| formula | space group | case | method | remark | result |
|---|---|---|---|---|---|
| amorphous Al0.51Si0.49O1.004N0.494 | - | - | ML-r²SCAN+rVV10 | a learned potential made the glass | E 158 GPa |
| CaCu2F8 | I422, No. 97 | - | ML-hybrid DFT (HSE06) | - | electronic part of the relative permittivity (εel) 2.38 |
| AlS | Cmc2_1, No. 36 | (0 1 0) surface | ML-DFT (r2SCAN) | - | VBM depth below vacuum 6.11 eV |
| HoRhTa2 | Immm, No. 71 | (0 1 1) surface | ML-DFT (r2SCAN) | - | vacuum work function 3.41 eV |
| KCuNpS3 | Cmcm, No. 63 | (1 3 0) surface, from the bulk band edges | ML-DFT (r2SCAN) | - | VBM depth below vacuum 4.49 eV |
| BaIrSi | P4/nmm, No. 129 | - | ML-DFT (r2SCAN) | - | Drude plasma frequency 2.85 eV |
| Gd8W3SO24 | P4/n | - | ML-r²SCAN, quasi-harmonic to first order | - | direction-averaged linear expansion coefficient αL(300 K) computed with the r2SCAN functional 9.0 ppm/°C |
| Ca2YTaO6 | P-1, No. 2 | - | ML-DFT (r2SCAN) | - | predicted VBM–CBM gap 4.45 eV |
| amorphous 68.4SiO2·31.6Ta2O5 | - | - | ML-DFT (r2SCAN) | a learned potential made the glass | dielectric constant κ (static) 8.7 |
| LiSrRhH6 | F-43m, No. 216 | (1 0 0) surface | ML-DFT (r2SCAN) | - | surface formation energy 0.45 J/m² |
| MnSiO4 | P-42_1m, No. 113 | - | ML-r²SCAN+U | - | E_form -2.37 eV per atom |
| C7H4N4O3Zn | P2_1/c, No. 14 | - | ML-DFT (r2SCAN) | - | predicted VBM–CBM gap 3.11 eV |
| Zr(0001) on top of PbO(001) (litharge type) | - | - | ML-r²SCAN+rVV10 with HSE06 band edges | - | n-type SBH 0.47 eV |
| Zr12Ga5Co2Si5 | P-62m | (20-21) surface | an ML model of the study of adsorption in HSE06 (starting from r²SCAN's structures) | - | E_ads of H2O (HSE06) -1.19 eV |
| K3Rb3Ba4Ta2O12 | P2_1, No. 4 | - | ML-DFT (r2SCAN) | - | mh* 9.3 mₑ |
| Cs8Zn3Te4S6 | C2/c | - | ML-r²SCAN+rVV10 | without LO-TO splitting | maximum zone-center phonon frequency (no LO-TO splitting) 415 cm⁻¹ |
| interface of Al0.3125Ga0.6875As with InAs grown on GaAs0.6875Sb0.3125(110) | - | - | ML-HSE06 with spin–orbit coupling | this method failed a lab check | conduction band lineup (InAs measured from Al0.3125Ga0.6875As) -0.51 eV |
| Ni2Zn3Be | Fd-3m, No. 227 | - | ML-DFT (r2SCAN) | - | bulk resistivity at room temperature 13.3 uOhm cm |
| CsNbO(As2O7) | P2_1/c, No. 14 | - | ML-DFT (r2SCAN) | - | mh* 14.5 mₑ |
| film of C15 PrPt2(100) on trigonal La2O2S(0001) | - | - | ML-r²SCAN+rVV10 with HSE06 band edges | this method failed a lab check; 4f levels left out | n-type SBH 1.25 eV |
| RbScYO6 | P312, No. 149 | - | ML-DFT (r2SCAN) | - | mh* 6.1 mₑ |
| Zn2Sb2Se | I-4m2, No. 119 | (1 1 2) surface | ML-DFT (r2SCAN) | - | VBM depth below vacuum 4.94 eV |
| IrSe | Pm-3m, No. 221 | - | ML-DFT (r2SCAN) | without LO-TO splitting | maximum zone-center phonon frequency (no LO-TO splitting) 187 cm⁻¹ |
| Pd(111) on top of Mo2N(101) (anti-anatase type) | - | - | ML-r²SCAN+rVV10 | this method failed a lab check | reversible work per unit area to separate the interface into two free surfaces 3.55 J/m² |
| InCu5Si | Cmmm, No. 65 | (0 0 1) surface | an ML model of the study of adsorption in HSE06+D4 (starting from r²SCAN's structures) | - | HSE06-D4 Ead of Cl -1.17 eV |
| amorphous Hf0.94La0.06O0.788N0.788 | - | - | ML-r²SCAN+rVV10 | a learned potential made the glass | density 9.85 g/cm³ |
| LaBiHf2O7 | P3_121, No. 152 | - | ML-DFT (r2SCAN) | - | modulus of elasticity in shear 74 GPa |
| Sn7Mg3 | Immm, No. 71 | (1 1 2) surface | ML-DFT (PBEsol) | - | surface formation energy 0.47 J/m² |
| MgAu2 | Fd-3m, No. 227 | neutral Au-site vacancy (V_Au), Au-rich | ML-DFT (r2SCAN) | - | defect formation enthalpy ΔHf 0.80 eV |
| Rb2ScHfO3N | Pmm2, No. 25 | - | ML-DFT (r2SCAN) | - | optical dielectric constant calculated with r2SCAN 4.35 |
| CsPd3Se4 | Fm-3m, No. 225 | - | ML-DFT (r2SCAN) | - | optical dielectric constant calculated with r2SCAN 11.1 |
| Sc2Ti2O7/3C-SiC insulator-semiconductor interface | - | - | ML-r²SCAN with hybrid band edges | a learned potential made the glass; this method failed a lab check | conduction band lineup (Sc2Ti2O7 measured from 3C-SiC) 1.33 eV |